Surrogate-model predictions

Q: What does estimated hybrid DFT (HSE06) give for the beryllium–nitrogen complex (Be_{In}–N_{O}) in bixbyite In2O3 (remark: shallow levels aren't counted)?
A: The (+2/+1) defect level above the top of the valence band is 2.01 eV.

Q: What does ML-estimated hybrid DFT (HSE06) give for Zr on Hf's site next to a vacancy of Zr in HfZrO4 (Pc) (an ordered alloy) (remark: shallow levels aren't counted)?
A: The (−2/−4) defect level above the top of the valence band is 1.93 eV.

Q: What does surrogate hybrid DFT (HSE06) give for Cd on Si's site next to P on Si's site in diamond cubic Si (Fd-3m) (remark: shallow levels aren't counted)?
A: The (0/−1) defect level above the top of the valence band is 0.51 eV.

Q: What does surrogate hybrid DFT (HSE06) give for the cadmium–tantalum complex (Cd_{Ga}–Ta_{Ga}) in GaAs (remark: shallow levels aren't counted)?
A: The (+1/0) defect level above the top of the valence band is 0.88 eV.

Q: What does estimated hybrid DFT (HSE06) give for the manganese–oxygen complex (Mn_{i}–O_{i}) in α-Al2O3 (remark: shallow levels aren't counted)?
A: The (0/−1) defect level above the top of the valence band is 4.59 eV.

Q: What does surrogate hybrid DFT (HSE06) give for the lithium–phosphorus complex (Li_{Si}–P_{Si}) in α-quartz SiO2 (No. 154) (remark: shallow levels aren't counted)?
A: The (0/−1) defect level above the top of the valence band is 2.85 eV.

Task: estimate the estimated hybrid DFT (HSE06) result for a vacancy of Ga next to a vacancy of Ga in wurtzite GaN (P63mc) (remark: shallow levels aren't counted).
Answer: (−2/−3) defect level above the top of the valence band 2.5 eV

Task: estimate the ML-estimated hybrid DFT (HSE06) result for Cd on Zn's site next to N on O's site in wurtzite ZnO (P63mc) (remark: shallow levels aren't counted).
Answer: (+3/0) defect level above the top of the valence band 0.54 eV